Please note that all values here are machine-learned estimates of the indicated method's results, not actual calculations or measurements. Some random noise has been added.

Checked the ML-estimated r2SCAN relaxed separation work (lower of the values for leaving the impurity on the film or on the substrate) for the interface between In(101) and Mo2C(111) (ζ-Fe2N structure) containing 4.1 atoms of N per square nanometre (remark: not checked against measurements) and got 1.3 J/m².
If ML-estimated r2SCAN+rVV10 is used for the Co(0001)/tetragonal zirconia-type HfO2(001) boundary decorated with N at an areal density of 9.4 nm^-2 (remark: this method failed a lab check: a work of adhesion's change between two substrates), the resulting relaxed work of separation is 0.61 J/m2.
ML-estimated r2SCAN puts the work of separation for the Cu(111)-on-NiGe(210) (MnP structure) interface carrying C at a dose of 2.0e14 cm^-2 (remark: not checked against measurements) at 2.1 J/m².
The work of separation obtained with ML-estimated r2SCAN+rVV10 for MnP-type NiGe(210) covered first with a sheet density of 4.0e14 O atoms per cm² and then with Fe(110) (remark: this method has passed no lab check, and failed one on pairs that react) is 1.9 J/m².
For the Re(0001)/Pb-ended tetragonal perovskite-type PbTiO3(100) junction incorporating 6.1 S atoms per square nanometre (remark: not checked against measurements), we find the ML-estimated r2SCAN relaxed separation energy per unit area to be 0.1 J/m².
The ML-estimated r2SCAN+rVV10 value of the relaxed separation work for Ta(110) on rock salt-type ZrN(001) with a sheet density of 5.7e14 F atoms per cm² where the two meet (remark: this method has passed no lab check, and failed one on pairs that react) is 1.44 J/m2.
